compound & method & remark & static dielectric constant \\
\hline
melt-quenched amorphous Zr0.33Hf0.31Ti0.23Si0.13O2 & ML-r2SCAN & a learned potential made the glass & 19 \\
melt-quenched amorphous Zr0.45Mo0.22N0.12F0.21 (1.783 g/cm3) & ML-r2SCAN & a learned potential made the glass & 18 \\
melt-quenched amorphous Ge0.43As0.25Te0.32 & ML-r2SCAN & a learned potential made the glass & 26 \\
melt-quenched amorphous Zr0.85Si0.15O2 & ML-r2SCAN & a learned potential made the glass & 20 \\
amorphous Co60Ta20La20 oxide & ML-r2SCAN & a learned potential made the glass & 18 \\
melt-quenched amorphous Ta0.67Sr0.33O2.005 & ML-r2SCAN & a learned potential made the glass & 16 \\
melt-quenched amorphous Ta0.45Al0.41Nb0.14O2.09 & ML-r2SCAN & a learned potential made the glass & 14 \\
amorphous C40Si35Nb25 at 2.852 g/cm³ & ML-r2SCAN & a learned potential made the glass & 17 \\
melt-quenched amorphous Zr0.1B0.45C0.45 (2.609 g/cm3) & ML-r2SCAN & a learned potential made the glass & 16 \\
amorphous Hf46Zr29Si25 oxide & ML-r2SCAN & a learned potential made the glass & 15 \\
melt-quenched amorphous Ta0.38B0.29Si0.18Al0.15O1.97 & ML-r2SCAN & a learned potential made the glass & 8 \\
melt-quenched amorphous Zn0.68Mg0.24W0.08O1.16 & ML-r2SCAN & a learned potential made the glass & 13 \\
melt-quenched amorphous Zn0.54Si0.2Al0.13Hf0.13O1.395 & ML-r2SCAN & a learned potential made the glass & 11 \\
amorphous Ga29Y10As5Si56 & ML-r2SCAN & a learned potential made the glass & 17 \\
Si-La-O glass (cation ratio Si:La = 83:17) & ML-r2SCAN & a learned potential made the glass & 6.5 \\
melt-quenched amorphous AlYSiBOxNy (Al:Y:Si:B = 54:24:12:10, O:N = 68:32) & ML-r2SCAN & a learned potential made the glass & 11 \\
amorphous Ta49Si33Ge18 oxide & ML-r2SCAN & a learned potential made the glass & 10 \\
melt-quenched amorphous Ga0.81La0.19O1.5 & ML-r2SCAN & a learned potential made the glass & 14 \\
melt-quenched amorphous Bi0.42Te0.11Se0.47 & ML-r2SCAN & a learned potential made the glass & 31 \\
amorphous Si71Mg18In11 oxynitride with 47% N & ML-r2SCAN & a learned potential made the glass & 9 \\
melt-quenched amorphous La0.65Hf0.35O1.675 & ML-r2SCAN & a learned potential made the glass & 24 \\
amorphous Ni57Mg43 oxide & ML-r2SCAN & a learned potential made the glass & 11 \\
melt-quenched amorphous Ta0.93Al0.07O2.43 & ML-r2SCAN & a learned potential made the glass & 18 \\
amorphous Ta50Zn32Hf13Sn5 oxide & ML-r2SCAN & a learned potential made the glass & 18 \\
melt-quenched amorphous Ga0.79Al0.13In0.08O1.5 & ML-r2SCAN & a learned potential made the glass & 11 \\
melt-quenched amorphous Nb0.42Ti0.36Zr0.16Ta0.06O2.24 & ML-r2SCAN & a learned potential made the glass & 26 \\
amorphous Si16As14S52Se18 & ML-r2SCAN & a learned potential made the glass & 6.1 \\
melt-quenched amorphous SiAlOxNy (Si:Al = 66:34, O:N = 70:30) & ML-r2SCAN & a learned potential made the glass & 6.7 \\
melt-quenched amorphous Al0.43Hf0.37Ti0.2O1.785 & ML-r2SCAN & a learned potential made the glass & 16 \\
amorphous Ge44H39O17 at 1.941 g/cm³ & ML-r2SCAN & a learned potential made the glass & 11 \\
melt-quenched amorphous Pb0.65Si0.35O1.35 & ML-r2SCAN & a learned potential made the glass & 15 \\
amorphous Sb35Ti24S41 & ML-r2SCAN & a learned potential made the glass & 28 \\